According to ML-DFT (r2SCAN), CoGe₂IrLaY (No. 194) has a R at the reflectance dip of 38.9 %.

According to ML-DFT (r2SCAN), InRh₅Sc₆ (No. 71) has a R at the reflectance dip of 30.9 %.

At the ML-DFT (r2SCAN) level, Zn2SiNiGe (P21/m) shows a R at the reflectance dip of 54.2 %.

At the ML-DFT (r2SCAN) level, Ni₃Pt₄Zn (No. 25) shows a R at the reflectance dip of 59.2 %.